Values estimated by a neural network

When a-Ti–W–La–O (21.6 at.% Ti, 5.8 at.% W, 4.8 at.% La and 67.8 at.% O) is calculated with ML-r²SCAN with HSE06's shift (remark: a learned potential made the glass; this method failed a lab check), the estimated Tauc gap is 4.06 eV. We ran ML-r2SCAN on cubic Rb₂NaAlH₆ in Fm3̄m and found that its estimated band gap is 3.14 eV. When a-GaAsTeS (atomic ratio Ga:As:Te:S = 14:8:21:57) is calculated with an ML model of a learned potential, the density is 3.68 g/cm³. We ran ML-r²SCAN+rVV10 on amorphous Si45Ti29C26 at 2.064 g/cm³ (remark: a learned potential made the glass) and found that its Young's modulus is 133 GPa. We ran ML-HSE06 with spin–orbit coupling on the Hg₀.₃₁₂₅Mg₀.₆₈₇₅S₀.₇₅Se₀.₁₈₇₅Te₀.₀₆₂₅/In₀.₁₂₅Ga₀.₈₇₅As₀.₁₂₅Sb₀.₈₇₅ interface, (110) orientation, at the in-plane lattice constant of GaSb (remark: this method failed a lab check) and found that its electron barrier from the first layer into the second is 0.34 eV. When a neutral vacant Ga site (VGa) in tetragonal BeGa₂Se₄ in I4̄2m (under gallium-rich conditions) is calculated with ML-r²SCAN+rVV10, the formation energy is 4.18 eV. We ran ML-r2SCAN on the (1 1 0) surface plane of tetragonal CaTa₃ZnIn₃Os₉ in P4/nmm and found that its surface energy is 2.04 J/m2. When Na2ReBr6 in P-31m is calculated with ML-r²SCAN+rVV10, the bulk modulus is 17.4 GPa. We ran ML-r2SCAN on tetragonal Mg₂HfSnN₄ in I4̄ and found that its electronic permittivity by r2SCAN is 5.30. When tetragonal KMg₂GaSe₄ in I4̄2m is calculated with ML-r2SCAN, the mean lattice thermal conductivity with one isotope of each element at 300 K by the Boltzmann equation in r2SCAN is 2.80 W/(m K). When cubic La₃Cu₂Al₇ in F4̄3m is calculated with ML-r2SCAN, the plasma frequency is 3.15 eV. We ran ML-r²SCAN+rVV10 with HSE06 band edges on a titanium nitride (001) coating on beryllium aluminate (101) and found that its electron barrier is 3.65 eV.